Machine-learning estimates, not calculations

FeNi₃ (100) [Pm3̄m] on a V₃Ge (100) [Pm3̄n] substrate was studied in ML-predicted r2SCAN+rVV10, where its W_sep equals 4.99 J m-2. Ba₂CaWO₆ (112) [I4/m] on a GaAs (110) [F4̄3m] substrate was studied in ML-predicted r2SCAN+rVV10, where its W_sep equals 0.95 J m-2. R32 Ni3S2(21-31) on R-3m RbLuS2(10-14) was studied in ML-predicted r2SCAN+rVV10 (remark: this method failed a lab check: work of separation), where its W_sep equals 0.86 J m-2. Fm-3m La(110) on Fm-3m SrO(100) was studied in ML-predicted r2SCAN+rVV10 (remark: this method failed a lab check: work of separation), where its W_sep equals 1.13 J m-2.